Machine-learning estimates for materials that may not exist:

ML-r²SCAN gives the Ca5Au3/Si(100) contact, with interfacial Sn a γ_int of 0.03 J m⁻².
ML-r2SCAN+rVV10 predicts that HfP2Se7 [C2/c] has an electron band mass of 1.05 m_0.
ML-r2SCAN+U predicts that CrO8Pb4Ta [Cmmm, No. 65] (300 K) has an isotopically pure lattice thermal conductivity of 2.48 W m-1 K-1.
ML-HSE06 + spin-orbit coupling predicts that ZnSe/Al0.125Ga0.875As on InP(001) (remark: this method failed a lab check) has a CBO (Al0.125Ga0.875As relative to ZnSe) of -0.23 eV.
ML-r²SCAN predicts that CrMo3O9Sc [P21/c, No. 14] has a hole effective mass of 6.3 m_0.
ML-r²SCAN gives B3Mo2O42S9Y3 [C2/c, No. 15] a r2SCAN high-frequency relative permittivity of 2.77.
ML-r2SCAN+rVV10 predicts that FLa3O4 [I212121, No. 24] has an enthalpy of formation of -3.78 eV atom⁻¹.
ML-HSE06 on a learned potential's paths gives calcium vacancy diffusion in Ca5N5V [Pbcm, No. 57] (ion charge: 2, path: the easiest) a barrier height for migration of 1.00 eV.
ML-r2SCAN+U predicts that As2Ni2O5 [C2, No. 5] has a modulus of rigidity of 28.9 GPa.
ML-r²SCAN predicts that Ac2C2N [C2/m, No. 12] has an orientation-averaged linear expansion coefficient α(300 K) of 8.7 ×10⁻⁶ K⁻¹.
ML-r²SCAN gives a pair of Sr_Zr and Zr_Sr antisite defects in O18SiSr2Zr7 [C2, No. 5] (charge: 0) a formation energy of a pair of neighbouring anti-site defects of 1.92 eV.
ML-r2SCAN+rVV10 with HSE06 band edges predicts that Ga(010) in contact with BaO(110) (rock salt structure) has a φBn of 0.41 eV.
ML-r²SCAN predicts that Be3Fe4Ti [P-31m, No. 162] has a bulk modulus of 141 GPa.
ML-r²SCAN gives GaGdMnO6Sr (100) [P21, No. 4] a surface energy of 1.42 J m⁻².
ML-r2SCAN+U+rVV10 and HSE06 gives FeI2 (ferrous iodide) [P21/c, No. 14] an ε∞ of 4.82.
ML-r²SCAN predicts that In8MoN9 [R3m, No. 160] has a bulk modulus of 143 GPa.
ML-r²SCAN gives the neutral vanadium vacancy (Vac_V) in Co2Sc2SeV2 [R-3m, No. 166] (V-rich) an E_f of 1.70 eV.
ML-r²SCAN predicts that AgMo3S24W2 [P1, No. 1] has an electron band mass of 6.4 m_0.
ML-r2SCAN with HSE06 band edges gives As vacancy in LaMgAsO [P4/nmm] (in the growth that favours it most) (remark: further charges may be stable) an energy of defect formation with the Fermi level at the gap centre of 0.41 eV.
ML-r2SCAN with HSE06 band edges predicts that Zr6FeAl2 on Si(001), with segregated In (remark: this method failed a lab check) has a φBn of 0.29 eV.
ML-r²SCAN gives Co5Hf4Ta [P4/mmm, No. 123] a plasma frequency of 3.77 eV.
ML-r²SCAN gives Zr2Pt [P63/mmc] a bulk modulus of 142 GPa.
ML-r2SCAN+rVV10 gives P and Sb on each other's sites in Al4SbP3 [P-43m] (charge: 0) a formation energy of a pair of neighbouring anti-site defects of -0.31 eV.
ML-HSE06 predicts that Hg4Mg3Te16Zn9 [Pmc21, No. 26] has an ε∞ of 7.44.